Neural-network predictions for known or invented materials

Crystal, Symmetry, Theory, Interband ε2 at 5 eV
Al4Fe9Co3Si8, P-3, ML-r²SCAN, 11.3
Hf3Ta16NiPd4, R-3m, ML-r²SCAN, 10.6
PdUTe2, Cmce, ML-r2SCAN+rVV10, 8.9
Ir6Zn5Sn, P31m, ML-r²SCAN, 6.77
Au7Ge, Fm-3m, ML-r²SCAN, 5.51
Sc2GdO3, P-3m1, ML-r²SCAN, 1.41
BaMgInGa2, Imm2, ML-r²SCAN, 4.55
Ca3MgGa4, Pmmn, ML-r²SCAN, 4.94